Estimates, from a fitted model

ML-estimated shear modulus [GPa]:
CdSi is 27.3
MnSi2 (manganese silicide) is 119
Y-Tl compound Y0.96Tl0.04 (Fm-3m) is 24.7
BaPdO3 (barium palladium oxide) is 30.5
Fe2Se3O8 is 17.5
PdPbF4 (palladium lead fluoride) is 17.6
La6AlSiC4 is 39.2
Fe-Ni compound Fe0.97Ni0.03 is 76
Cr2GeB is 107
MnTc2O8 (manganese technetium oxide) is 18.0
Mg(IrB)2 is 88
SeH2Cl2O3 is 5.8
Al2Zn3Si3O12 is 88
Hf-Ir-Fe compound HfIrFe is 89
Sc3AlCN is 103
Lu-Sn compound Lu2Sn (I4/mcm) is 41.2
Ti4InN3 (titanium indium nitride) is 115
F2VSn is 27.9
V0.97Ru0.03C0.964 is 189
Mg2TeH2O5 is 34.3
Er2V2Cr2O11 (erbium vanadium chromium oxide) is 67
Fe2.925Ca0.081Mg0.069Al1.9Si2.85Ge0.15O12 (Ia-3d) is 94
Zn0.96Ca0.04F2 (zinc calcium fluoride) is 35.1
Mn6Ge5 (manganese germanide) is 66
Al-Co-Pb compound AlCo2Pb is 54
Sr2YInTe5 is 17.1
VGe2 (vanadium germanide) is 107
As0.14P0.86 is 22.2
Si0.8Ge0.2Ir is 90
Cu0.5Ni0.5Sb2O4 is 24.6
Rb2Ga0.1Ge0.9Se3 is 7.7
Mn2N (manganese nitride) is 88